Formula, Space group, Theory, Polaron-renormalized electron effective mass [m0]
orthorhombic TiSe3O8, No. 46, ML-r2SCAN meta-GGA, 5